Estimates for ideal, clean interfaces

## Im-3m Nb(100) on P6/mmm HfB2(11-20)
surrogate r²SCAN+rVV10 results
work of separation per unit area: 4.6 J/m^2

## AgMg(110)/tungsten carbide-structured TaN(101̄0) interface
surrogate r²SCAN+rVV10 results
remark: this method has passed no lab check, and failed one on pairs that react
interface separation energy: 1.68 J/m^2

## full-Heusler Co₂FeAl(110)/monoclinic BiO₂(100)
surrogate r²SCAN+rVV10 results
remark: this method failed a lab check: work of separation
work of separation per unit area: 0.76 J/m^2

## hexagonal YCu₅(0001)/chalcopyrite-type CuPN₂(100)
surrogate r²SCAN+rVV10 results
remark: this method failed a lab check: work of separation
work of separation per unit area: 3.54 J/m^2

## P4/mmm TiAl(110) on P213 OsSi(110)
surrogate r²SCAN+rVV10 results
remark: this method failed a lab check: work of separation
work of separation per unit area: 3.73 J/m^2

## ε-Ni₃N(0001)/cubic MgPd(111)
surrogate r²SCAN+rVV10 results
work of separation per unit area: 3.37 J/m^2

## orthorhombic NiSi(001)/D0a Cu₃Al(001)
surrogate r²SCAN+rVV10 results
work of separation per unit area: 2.88 J/m^2

## orthorhombic SrSn(111)/orthorhombic Sb₂S₃(101)
surrogate r²SCAN+rVV10 results
remark: this method failed a lab check: work of separation
work of separation per unit area: 0.84 J/m^2